K₂ScGaH₆O₇ in #82 was studied in ML-DFT-r2SCAN, where its ΔE(VB1–VB2) equals 0.01 eV. CsTlZn₂Cl₈ in #148 was studied in ML-r2SCAN+rVV10, where its ΔE(VB1–VB2) equals 0.00 eV. CsZrSe₃ in #2 was studied in ML-r2SCAN+rVV10, where its ΔE(VB1–VB2) equals 0.27 eV. LiLa(SeO₃)₂ in #14 was studied in ML-DFT-r2SCAN, where its ΔE(VB1–VB2) equals 0.00 eV. Ba₂O(SeO₄) in #14 was studied in ML-DFT-r2SCAN, where its ΔE(VB1–VB2) equals 0.00 eV. Within ML-DFT-r2SCAN, AlBSe₃ in #9 is found to have a ΔE(VB1–VB2) of 0.38 eV. Within ML-r2SCAN+rVV10, BaScAgTe₃ in #12 is found to have a ΔE(VB1–VB2) of 0.25 eV. Within ML-r2SCAN+rVV10, C₁₂H₈I₃N₃O₇ in #2 is found to have a ΔE(VB1–VB2) of 0.04 eV. NaBiSe₂ in #166 was studied in ML-r2SCAN+rVV10, where its ΔE(VB1–VB2) equals 0.54 eV. Within ML-r2SCAN+rVV10, C₅H₅Cs in #62 is found to have a ΔE(VB1–VB2) of 0.00 eV. Rb2AgVS4 in Fddd was studied in ML-r2SCAN+rVV10, where its ΔE(VB1–VB2) equals 0.00 eV. C8H15FTe6Ca4Se in P-1 was studied in ML-r2SCAN+rVV10, where its ΔE(VB1–VB2) equals 0.06 eV. Within ML-r2SCAN+rVV10, Sr₃AsN in #62 is found to have a ΔE(VB1–VB2) of 0.00 eV. KH₄Mn in #59 was studied in ML-DFT-r2SCAN, where its ΔE(VB1–VB2) equals 0.10 eV. Within ML-DFT-r2SCAN, Hg₂CdO₂(SeO₄) in #2 is found to have a ΔE(VB1–VB2) of 0.17 eV. KLi₂VO₄ in #59 was studied in ML-r2SCAN+rVV10, where its ΔE(VB1–VB2) equals 0.00 eV. C₂₂F₂₄N₄O₄Zn in #2 was studied in ML-r2SCAN+rVV10, where its ΔE(VB1–VB2) equals 0.06 eV. Within ML-DFT-r2SCAN, Rb6Hf3Ge4Bi4Se19 in P1 is found to have a ΔE(VB1–VB2) of 0.18 eV. Ge₈H₁₆N₂O₈I₂ in #2 was studied in ML-r2SCAN+rVV10, where its ΔE(VB1–VB2) equals 0.16 eV. Within ML-r2SCAN+rVV10, Rb6CaBr8 in Fm-3m is found to have a ΔE(VB1–VB2) of 0.00 eV. Within ML-DFT-r2SCAN, SrLu₃AlSiO₉ in #14 is found to have a ΔE(VB1–VB2) of 0.00 eV. Rb₃La₃Tl₂In₆Br₂Cl₁₈ in #2 was studied in ML-r2SCAN+rVV10, where its ΔE(VB1–VB2) equals 0.04 eV. BaLa₅C₂Cl₁₀ in #14 was studied in ML-r2SCAN+rVV10, where its ΔE(VB1–VB2) equals 0.00 eV. Within ML-r2SCAN+rVV10, AlTl₃InSbSe₆ in #12 is found to have a ΔE(VB1–VB2) of 0.65 eV. C₁₅H₉Cl₂ScO₃ in #14 was studied in ML-r2SCAN+rVV10, where its ΔE(VB1–VB2) equals 0.00 eV. Si₁₇H₁₃N₃O in #2 was studied in ML-r2SCAN+rVV10, where its ΔE(VB1–VB2) equals 0.05 eV. Within ML-r2SCAN+rVV10, TlNa₂Ge₂Br₇ in #44 is found to have a ΔE(VB1–VB2) of 0.67 eV. Na₄InRh₃S₈ in #166 was studied in ML-DFT-r2SCAN, where its ΔE(VB1–VB2) equals 0.02 eV. Within ML-DFT-r2SCAN, K₂ThU₃O₁₂ in #62 is found to have a ΔE(VB1–VB2) of 0.02 eV. Within ML-DFT-r2SCAN, Hf₂ON₂ in #14 is found to have a ΔE(VB1–VB2) of 0.01 eV. K₂HfCl₆ in #189 was studied in ML-DFT-r2SCAN, where its ΔE(VB1–VB2) equals 0.00 eV. Within ML-r2SCAN+rVV10, MgAl₄CdS₈ in #143 is found to have a ΔE(VB1–VB2) of 0.00 eV.